Compound; Space group; Functional; Interband imaginary permittivity ε″ at 0.75 eV
monoclinic Al8Ge2Bi; C2/m; ML-DFT-r2SCAN; 93
tetragonal Ca-Sr-Pt-In compound CaSrPtIn2; P4/nmm; ML-DFT-r2SCAN; 36.3
Ba5MnInNi3; Cm; ML-DFT-r2SCAN; 29.7
PdAuZnIr; F-43m; ML-DFT-r2SCAN; 52
rhombohedral Ti-Cr-Co compound Ti2Cr3Co; R-3m; ML-DFT-r2SCAN; 52
orthorhombic gold indium arsenide (Au4InAs); Cmcm; ML-DFT-r2SCAN; 71
ZrRhNiSc; Pmmm; ML-DFT-r2SCAN; 34.2
rhombohedral nickel gold tin antimonide (Ni2AuSn2Sb2); R-3m; ML-DFT-r2SCAN; 43.9
Y4NiZn2Al; R-3m; ML-DFT-r2SCAN; 31.3
trigonal Hf-Al-Sn compound Hf2Al3Sn; P-3m1; ML-DFT-r2SCAN; 42.0
orthorhombic Nb-Ru-Pd compound Nb3RuPd2; Cmmm; ML-DFT-r2SCAN; 60
PtAg2Zn; I-4m2; ML-DFT-r2SCAN; 22.3
tetragonal Pt2SnNi4Zn10Ti5; I4/mmm; ML-DFT-r2SCAN; 44.3
orthorhombic Y-Zn-Ga compound Y2Zn3Ga2; Imm2; ML-DFT-r2SCAN; 29.0
hexagonal Mg-In compound MgIn2; P63/mmc; ML-DFT-r2SCAN; 78
orthorhombic Hf-Co-Rh compound Hf3Co2Rh; Cmmm; ML-DFT-r2SCAN; 29.0
tetragonal magnesium ruthenium rhodium germanide (MgRuRhGe); P4mm; ML-DFT-r2SCAN; 19.3
tetragonal Zn12Nb3Hf3Gd6Sr4; I-4m2; ML-DFT-r2SCAN; 42.2
orthorhombic calcium nickel germanide (CaNiGe); Pnma; ML-DFT-r2SCAN; 38.6
orthorhombic Y-Al-Cr compound Y2AlCr2; Cmmm; ML-DFT-r2SCAN; 31.2
cubic Ag2Lu6CO; Fm-3m; ML-DFT-r2SCAN; 19.9
tetragonal lanthanum manganese silver silicide (LaMnAgSi2); I-4m2; ML-DFT-r2SCAN; 21.8
tetragonal ordered Zr0.5Ti0.5IrCuSi; P-4m2; ML-DFT-r2SCAN; 3.40
hexagonal Mo5Ge3C; P63/mcm; ML-DFT-r2SCAN; 61
tetragonal titanium carbide (Ti2C); P4/nmm; ML-DFT-r2SCAN; 30.6
cubic Y-Sc-Cu-Zn compound YScCuZn; F-43m; ML-DFT-r2SCAN; 26.4
HfNi6Al; P4/mmm; ML-DFT-r2SCAN; 28.7
monoclinic nickel platinum silicide (Ni3PtSi4); P21/m; ML-DFT-r2SCAN; 19.8
orthorhombic terbium yttrium antimonide (TbY3Sb4); Cmmm; ML-r2SCAN+rVV10; 3.17
La3Rh4Bi4; P2221; ML-DFT-r2SCAN; 31.1
monoclinic Lu3Y4CO7; C2/c; ML-DFT-r2SCAN; 9.9
rhombohedral scandium nitride (Sc2N); R-3m; ML-r2SCAN+rVV10; 21.0